Machine-learned estimates follow: all values approximate what the named method would give, and none is a calculation or measurement. Some random noise has been added.

The pairing energy (isolated neutral defects minus neutral pair, positive if bound) that surrogate HSE06 assigns to bixbyite Sc2O3 with one Ag atom in place of a host Sc atom sitting right next to an extra Pd atom between lattice sites is about 5.4 eV.
Note on tetragonal SrTiO3 with a single Ta atom replacing Ti sitting right next to the F-on-O substitution: pair binding strength (energy by which the neutral pair lies below its separate neutral constituents) with surrogate HSE06 is 0.38 eV.
The table lists the surrogate HSE06 defect-pair binding energy for a complex of the H_F substitutional defect and Sc at an interstitial site at nearest-neighbour separation in CaF2 (remark: all defects neutral) as about 3.1 eV.
Estimated association energy (energy released on pairing, with all species neutral) for one Cr atom in an interstitial position as a nearest neighbour of Mo on the B sublattice in zinc-blende BAs (surrogate HSE06): 1.9 eV.
The value we adopt for the surrogate HSE06 neutral complex binding energy of an extra Ti atom between lattice sites and one W atom in an interstitial position in adjacent positions in the β-Ga2O3 lattice is -0.02 eV.
For one In atom in place of a host Sc atom with an interstitial Co atom as its nearest neighbour in Sc2O3, the defect-pair binding energy (all species neutral, positive for attraction) expected from surrogate HSE06 is 0.6 eV.
System: Cr occupying one Ga site adjacent to an interstitial Ni atom in wurtzite GaN (remark: all defects neutral); functional: surrogate HSE06; pairwise binding energy: about 1.77 eV.
With surrogate HSE06, the pair dissociation energy (energy needed to split the neutral pair into isolated neutral defects) for W at a site normally held by Al paired with an extra Na atom between lattice sites at nearest-neighbour distance in LaAlO3 (R-3c) is 0.32 eV.
For the defect-pair binding energy of an interstitial Mn atom immediately neighbouring the Mo interstitial in zircon, ZrSiO4 (remark: all defects neutral), surrogate HSE06 yields 0.8 eV.
When substitutional Hf on the Si site next to the N_C substitutional defect in SiC (F-43m) is treated with surrogate HSE06, the binding energy (neutral pair relative to its separate neutral parts, positive if bound) is about 0.99 eV.
Density functional theory with surrogate HSE06 puts the association energy (energy released on pairing, with all species neutral) for a single Ge atom replacing Si next to P substituting for N in β-Si3N4 at 1.37 eV.
The surrogate HSE06 result for the neutral-state binding energy of HfSiO4 (I41/amd) with a single Re atom replacing Hf sitting right next to the Sc_Si substitutional defect is 2.4 eV.
Within the surrogate HSE06 approximation, the pair stabilization energy (energy saved by combining two neutral defects into a neutral complex) for a single Zr adatom with substitutional Te on the S site as its nearest neighbour in monolayer WS2 takes the value 0.46 eV.
System: the nearest-neighbour configuration of an empty O lattice site and a single As atom replacing O in rock-salt MgO; functional: surrogate HSE06; binding energy (cost of moving the two defects far apart, all species neutral): 2.9 eV.
For a system consisting of substitutional Ba on the Sn site with the Sc interstitial as its nearest neighbour in SnO (P4/nmm), the surrogate HSE06 neutral-pair binding energy is 0.8 eV.
